ScSrCsF6 (Imma, no. 74)
functional: ML-r2SCAN meta-GGA
remark: without LO-TO splitting
highest zone-center phonon: 548 cm-1

Cs8Ni3O8 (C2/m)
functional: ML-r²SCAN+U
remark: without LO-TO splitting
highest zone-center phonon: 777 cm-1

BeBa2SbAs (Cmc21, no. 36)
functional: ML-r²SCAN+rVV10
remark: without LO-TO splitting
highest zone-center phonon: 502 cm-1

TlCo(HCO2)3 (C2/c)
functional: ML-r²SCAN+U
remark: without LO-TO splitting
highest zone-center phonon: 3085 cm-1

SnLaSr2Te6 (Pmn21, no. 31)
functional: ML-r²SCAN+rVV10
remark: without LO-TO splitting
highest zone-center phonon: 180 cm-1

MgBa3O4 (P4/mmm, no. 123)
functional: ML-HSEsol
remark: without LO-TO splitting
highest zone-center phonon: 519 cm-1

Sn5Se6 (C2/m, no. 12)
functional: ML-r2SCAN meta-GGA
remark: without LO-TO splitting
highest zone-center phonon: 158 cm-1

CrZrSnO6 (C2/c)
functional: ML-r²SCAN+U
remark: without LO-TO splitting
highest zone-center phonon: 752 cm-1

Cu2AsSe4 (I-42m, no. 121)
functional: ML-r²SCAN+rVV10
remark: without LO-TO splitting
highest zone-center phonon: 264 cm-1

Mg16Sc8C15 (P23)
functional: ML-r2SCAN meta-GGA
remark: without LO-TO splitting
highest zone-center phonon: 825 cm-1

VMnTi6Li10O15 (P3m1, no. 156)
functional: ML-r²SCAN+U
remark: without LO-TO splitting
highest zone-center phonon: 691 cm-1

MnSF2 (P21/c, no. 14)
functional: ML-r²SCAN+U
remark: without LO-TO splitting
highest zone-center phonon: 527 cm-1

Cd3BiO6 (R-3, no. 148)
functional: ML-r2SCAN meta-GGA
remark: without LO-TO splitting
highest zone-center phonon: 586 cm-1

ZrSrNSF (Pmmn, no. 59)
functional: ML-r2SCAN meta-GGA
remark: without LO-TO splitting
highest zone-center phonon: 738 cm-1

Ni5In4La6O20 (P-1, no. 2)
functional: ML-HSE06 hybrid DFT
remark: without LO-TO splitting
highest zone-center phonon: 651 cm-1

PbAcO2N (P-1, no. 2)
functional: ML-r2SCAN meta-GGA
remark: without LO-TO splitting
highest zone-center phonon: 954 cm-1

Ce2CuBa2O7 (R3, no. 146)
functional: ML-r2SCAN meta-GGA
remark: without LO-TO splitting
highest zone-center phonon: 637 cm-1

TiTaLuSi2SeO9 (P-1, no. 2)
functional: ML-r2SCAN meta-GGA
remark: without LO-TO splitting
highest zone-center phonon: 1046 cm-1

MnTi2O6 (P1)
functional: ML-r²SCAN+U
remark: without LO-TO splitting
highest zone-center phonon: 814 cm-1

SnCu3Co8Se8S8 (P4/mmm, no. 123)
functional: ML-r2SCAN meta-GGA
remark: without LO-TO splitting
highest zone-center phonon: 383 cm-1

NbIrSr2O6 (P21/m, no. 11)
functional: ML-r2SCAN meta-GGA
remark: without LO-TO splitting
highest zone-center phonon: 806 cm-1

Ni5Sc12Sb (Immm, no. 71)
functional: ML-r²SCAN+rVV10
remark: without LO-TO splitting
highest zone-center phonon: 275 cm-1

BiAgCa (P63mc, no. 186)
functional: ML-r²SCAN+rVV10
remark: without LO-TO splitting
highest zone-center phonon: 185 cm-1

Sc2SiO5 (scandium oxyorthosilicate) (C2/c, no. 15)
functional: ML-HSE06 hybrid DFT
remark: without LO-TO splitting
highest zone-center phonon: 1026 cm-1

6H-perovskite CaBa3Sb2O9
functional: ML-r2SCAN meta-GGA
remark: without LO-TO splitting
highest zone-center phonon: 771 cm-1

Ba6Hf9S16O8 (R-3)
functional: ML-r2SCAN meta-GGA
remark: without LO-TO splitting
highest zone-center phonon: 676 cm-1

NaPb2S2F5 (P-1, no. 2)
functional: ML-r2SCAN meta-GGA
remark: without LO-TO splitting
highest zone-center phonon: 527 cm-1

PoS2O6F2 (P-3, no. 147)
functional: ML-r²SCAN+rVV10
remark: without LO-TO splitting
highest zone-center phonon: 1241 cm-1

Sr2La3Si2O8F5 (Pba2)
functional: ML-r2SCAN meta-GGA
remark: without LO-TO splitting
highest zone-center phonon: 965 cm-1

ZrHf2GeO8 (I-42m, no. 121)
functional: ML-r2SCAN meta-GGA
remark: without LO-TO splitting
highest zone-center phonon: 761 cm-1

HfBa4As4 (P42/nmc, no. 137)
functional: ML-r²SCAN+rVV10
remark: without LO-TO splitting
highest zone-center phonon: 244 cm-1

KMoO6As (Fddd, no. 70)
functional: ML-r2SCAN meta-GGA
remark: without LO-TO splitting
highest zone-center phonon: 991 cm-1